SiO2 [C2221], Mg on Si's site by ML-DFT-HSE06 (remark: further charges may be stable) → acceptor ionization energy (0/-1) 2.08 eV
monoclinic CdAg4Si2S7 [Cc, #9], substitutional P on the Si site by ML-r2SCAN with HSE06 band edges (remark: further charges may be stable) → acceptor ionization energy (0/-1) 1.47 eV
cubic AlCdAsS [Pm-3m, #221], substitutional Rh on the Cd site by ML-DD-RSH-CAM (remark: further charges may be stable) → acceptor ionization energy (0/-1) 1.58 eV
hexagonal Ga2CuAgO4 [P-6m2, #187], vacant Ga site by ML-DFT-HSE06 (remark: further charges may be stable) → acceptor ionization energy (0/-1) 0.45 eV
monoclinic Al2GaN3 [Cm, #8], substitutional Mg on the Ga site by ML-DFT-HSE06 (remark: further charges may be stable) → acceptor ionization energy (0/-1) 0.62 eV
tetragonal CuCaSF [P4/nmm, #129], S-on-F antisite by ML-r2SCAN with HSE06 band edges (remark: further charges may be stable) → acceptor ionization energy (0/-1) 0.18 eV
Fr2ThF7 [C2/c], interstitial H by ML-r2SCAN with HSE06 band edges (remark: further charges may be stable) → acceptor ionization energy (0/-1) 4.00 eV
triclinic GaCd8P15 [P1, #1], Cd-on-P antisite by ML-r2SCAN with HSE06 band edges (remark: further charges may be stable) → acceptor ionization energy (0/-1) 1.14 eV
tetragonal CdKSb [P4/nmm, #129], substitutional Ni on the Cd site by ML-r2SCAN+rVV10 with HSE06 band edges (remark: further charges may be stable) → acceptor ionization energy (0/-1) 0.22 eV
rhombohedral ordered CdTe0.75Se0.25 [R3m, #160], substitutional N on the Se site by ML-r2SCAN+rVV10 with HSE06 band edges (remark: further charges may be stable) → acceptor ionization energy (0/-1) 0.05 eV
orthorhombic Nb2PS10 [P21212, #18], substitutional N on the S site by ML-r2SCAN+rVV10 with HSE06 band edges (remark: further charges may be stable) → acceptor ionization energy (0/-1) 0.94 eV
Rb3Y(PaO4)2 [P21], Mg on Y's site by ML-DD-RSH-CAM (remark: further charges may be stable) → acceptor ionization energy (0/-1) 2.22 eV
cubic ordered Ga0.25Al0.75As [P-43m, #215], substitutional Mg on the Ga site by ML-r2SCAN with HSE06 band edges (remark: further charges may be stable) → acceptor ionization energy (0/-1) 0.07 eV
tetragonal ordered ZnGe0.5Si0.5P2 [I-4, #82], substitutional Fe on the Zn site by ML-r2SCAN with HSE06 band edges (remark: further charges may be stable) → acceptor ionization energy (0/-1) 1.31 eV
monoclinic ordered Mg0.5Cd0.5Te0.25Se0.75 [C2, #5], substitutional Li on the Mg site by ML-DD-RSH-CAM (remark: further charges may be stable) → acceptor ionization energy (0/-1) 0.67 eV
rhombohedral RhKSeS [R3m, #160], vacant K site by ML-r2SCAN+rVV10 with HSE06 band edges (remark: further charges may be stable) → acceptor ionization energy (0/-1) 0.13 eV
monoclinic BiIr2Ti2As [Pm, #6], substitutional C on the As site by ML-DFT-HSE06 (remark: further charges may be stable) → acceptor ionization energy (0/-1) 0.24 eV
AgZn2AlS4 [I-42m], Li on Zn's site by ML-DD-RSH-CAM (remark: further charges may be stable) → acceptor ionization energy (0/-1) 0.65 eV
tetragonal HfBaN2 [P4/nmm, #129], substitutional Co on the Hf site by ML-r2SCAN with HSE06 band edges (remark: further charges may be stable) → acceptor ionization energy (0/-1) 1.07 eV
CsSm(CO3)2 [C2/c], Co on Sm's site by ML-DFT-HSE06 (remark: further charges may be stable; 4f levels left out) → acceptor ionization energy (0/-1) 1.42 eV
orthorhombic Ga2CaS4 [Fddd, #70], substitutional Co on the Ga site by ML-DFT-HSE06 (remark: further charges may be stable) → acceptor ionization energy (0/-1) 0.97 eV
SnMnTe2 [R3m], In on Sn's site by ML-DD-RSH-CAM (remark: further charges may be stable) → acceptor ionization energy (0/-1) 0.20 eV
tetragonal ZnBeSi2P4 [I-4, #82], substitutional Co on the Zn site by ML-DD-RSH-CAM (remark: further charges may be stable) → acceptor ionization energy (0/-1) 1.57 eV
rhombohedral MgSiO3 [R-3, #148], substitutional Co on the Mg site by ML-DFT-HSE06 (remark: further charges may be stable) → acceptor ionization energy (0/-1) 5.99 eV